Surrogate-model predictions

estimated HSE06 run on molybdenite (MoS2) (P63/mmc), complex of calcium substituting for molybdenum and a Si_Mo substitution (remark: shallow levels aren't counted) finished: transition level below conduction band (-2/-3) = 0.09 eV
surrogate HSE06 run on zinc-blende SiC, O_C-S_C pair finished: binding energy (positive if they attract) (between neutral defects) = 1 eV
estimated HSE06 run on wurtzite ZnO, fluorine interstitial beside silver substituting for zinc (remark: shallow levels aren't counted) finished: location of ε(0/-1) above the valence band edge = 0.8 eV
ML-predicted HSE06 run on sapphire (Al2O3), Ta_Al substitutional defect next to P at a site normally held by Al finished: binding energy (positive if they attract) (Fermi level at the conduction band's bottom) = 0.87 eV
estimated HSE06 run on zinc-blende InP, 1NN complex of the Cl_P substitutional defect with the N_P substitutional defect (remark: shallow levels aren't counted) finished: +1/0 level, VBM-referenced = 1.08 eV
ML-HSE06 run on A-La2O3, Ag on La's site next to interstitial O finished: neutral binding energy = 0.81 eV
ML-estimated HSE06 run on wurtzite AlN (P63mc), nearest-neighbor pair of an aluminum vacancy and substitutional niobium on the aluminum sublattice finished: defect-pair binding energy for Nb_Al(+2) + v_Al(-3) → Nb_Al–v_Al(-1) = 3.8 eV
ML-estimated HSE06 run on CdTe, Bi atom at an interstitial site [+3], zinc-blende finished: hopping barrier for long-range diffusion = 1.15 eV
surrogate HSE06 run on HfO2 (Pca21), S_O-Cu_i pair finished: binding energy for S_O(0) + Cu_i(-1) → S_O–Cu_i(-1) = 0.89 eV
estimated HSE06 run on ZrSiO4 (I41/amd), interstitial antimony diffusion, zircon-type, charge +3 finished: long-range migration barrier = 1.58 eV
surrogate HSE06 run on bulk hexagonal BN, nearest-neighbour configuration of substitutional C on the N site and the Ge_B substitutional defect (remark: shallow levels aren't counted) finished: energy of the 0/-2 transition below the conduction band bottom = 0.76 eV
ML-predicted HSE06 run on alpha-quartz SiO2 (P3221), substitutional Lu on the Si site adjacent to P on the O sublattice (remark: shallow levels aren't counted) finished: ε(-1/-2) above the valence band maximum = 5.6 eV
surrogate HSE06 run on HfZrO4 (Pc), Ta at a site normally held by Zr paired with a single Lu atom replacing Hf at nearest-neighbour distance, an ordered alloy finished: complex binding energy, Lu_Hf(0) + Ta_Zr(+1) → Lu_Hf–Ta_Zr(+1) = 0.1 eV
surrogate HSE06 run on rhombohedral LaAlO3, Fe_La-Y_La pair (remark: shallow levels aren't counted) finished: location of ε(-2/-3) above the valence band edge = 5.24 eV
surrogate HSE06 run on beta-Si3N4 (P63/m), single C atom replacing Si immediately neighbouring Te substituting for N (remark: shallow levels aren't counted) finished: 0/-1 thermodynamic level (from VBM) = 3.36 eV
ML-estimated HSE06 run on β-Ga2O3, substitutional Li on the Ga site as a nearest neighbour of W occupying one Ga site finished: binding energy for E_F pinned at mid-gap = 2.47 eV
ML-HSE06 run on zinc-blende SiGe (F-43m), N on the Si sublattice in the first coordination shell of the H_i defect, an ordered alloy (remark: shallow levels aren't counted) finished: 0/-1 charge-state transition energy above the VBM = 1.04 eV
ML-HSE06 run on diamond, nearest-neighbor pair of an extra, interstitial hydrogen atom and a F_i interstitial (remark: shallow levels aren't counted) finished: transition level above valence band (-1/-2) = 5.04 eV
ML-predicted r2SCAN run on silicon, Ru_Si-V_Si pair, q = -2 finished: hopping barrier for long-range diffusion = 1.64 eV
ML-predicted HSE06 run on monoclinic ZrO2, magnesium atom occupying a zirconium site beside a beryllium atom occupying a zirconium site (remark: shallow levels aren't counted) finished: transition level above valence band (+1/0) = 0.63 eV
ML-predicted r2SCAN run on TiC (Fm-3m), O(C) diffusing via V(C), rock-salt finished: hopping barrier for long-range diffusion = 3.72 eV
ML-HSE06 run on diamond-cubic Ge (Fd-3m), Zn_Ge substitutional defect next to O at an interstitial site finished: energy released by the reaction Zn_Ge(-2) + O_i(0) + h⁺ → Zn_Ge–O_i(-1) = 0.13 eV
ML-HSE06 run on crystalline InGaZnO4, with Ga and Zn ordered in rows, barium at a zinc site next to a vacancy on the gallium site finished: binding energy (positive if they attract) (Ba_Zn(0) + v_Ga(0) → Ba_Zn–v_Ga(0)) = 1.46 eV
estimated HSE06 run on bixbyite In2O3, nearest-neighbor pair of Be at an In site and an Ag atom occupying an In site (remark: shallow levels aren't counted) finished: -2/-3 level relative to the VBM = 2.14 eV